None of the values below was calculated or measured; each is a machine-learned estimate of what the named method would yield. Some random noise has been added.

For the amorphous SiO2/SiGe3(001) interface with N occupying one Si site (remark: an idealized interface; a learned potential made the glass), the ML-estimated r2SCAN dopant segregation energy (best interface site relative to the semiconductor interior, negative if the interface is preferred) is about -1.5 eV.
For interstitial Nb located at the Si(001)/Nb3Ge (A15) boundary (remark: an idealized interface), the ML-estimated r2SCAN best-site segregation energy is -2.6 eV.
For the bulk-to-interface segregation energy of a substitutional Mg atom at the interface of AuGa on SiGe(001) (remark: an idealized interface), ML-estimated r2SCAN yields about -1.6 eV.
This section concerns the Hf_i defect at the interface of Er2Pt on SiGe(110) (remark: an idealized interface), whose segregation energy (final minus initial energy as the dopant leaves the semiconductor interior for the best interface site) in ML-estimated r2SCAN is -2.2 eV.
Q: What is the ML-estimated r2SCAN bulk-to-interface transfer energy (dopant energy at the best interface site minus that in the semiconductor) for Bi on the Si sublattice where La meets Si(111) (remark: an idealized interface)? A: -0.4 eV.
For a single Ga atom replacing Si at the interface between TaIr3 and Si(110) (remark: an idealized interface), we find the ML-estimated r2SCAN segregation energy (best interface site versus semiconductor bulk, negative values favour pile-up) to be -1.32 eV.
The short answer is that the ML-estimated r2SCAN dopant segregation energy (positive if the dopant prefers the semiconductor interior to every interface site) for an interstitial Zr atom at the Si(110) face beneath a layer of Hf (remark: an idealized interface) is -2.0 eV.
This section concerns interstitial Fe at an interface site in the ErSi/Si(110) stack (remark: an idealized interface), whose energy of segregation (dopant at the optimal interface site minus dopant in the semiconductor) in ML-estimated r2SCAN is about -2.2 eV.
